Estimated by a model fitted to DFT

1. AlN, phosphorus-beryllium pair (P_N–Be_Al): ML-estimated HSE06 binding energy E_b (energy released on pairing) for Be_Al (q = 0) + P_N (q = 0) → (Be_Al–P_N) (q = 0) 1.5 eV
2. orthorhombic NiSi (No. 62), diffusion of the Na_Si-V_Si complex: ML-estimated r2SCAN migration barrier 2.11 eV
3. monoclinic Ga2O3, silicon-silicon pair (Si_Ga–Si_Ga): surrogate HSE06 binding energy E_b (energy released on pairing) for neutral pair from neutral constituents -0.3 eV
4. bixbyite In2O3, oxygen-vacancy pair (O_i–V_In): ML-HSE06 binding energy E_b (energy released on pairing) for neutral pair from neutral constituents 1.52 eV
5. GeO2 (P42/mnm), C migration by the interstitial mechanism, rutile, charge +2: ML-r2SCAN migration barrier 1.55 eV
6. GaAs, nitrogen-copper pair (N_i–Cu_Ga): ML-HSE06 binding energy E_b (energy released on pairing) for Cu_Ga (q = -1) + N_i (q = +1) → (Cu_Ga–N_i) (q = 0) 0.86 eV
7. 4H-SiC, vanadium substitutional on silicon complexed with a palladium substitutional on carbon: estimated HSE06 (remark: shallow levels aren't counted) charge-state transition level (0/−) referenced to the VBM 1.92 eV
8. zinc-blende ZnS, potassium-chlorine pair (K_i–Cl_S): ML-HSE06 binding energy E_b (energy released on pairing) for Cl_S (q = +1) + K_i (q = -1) → (Cl_S–K_i) (q = 0) 0.9 eV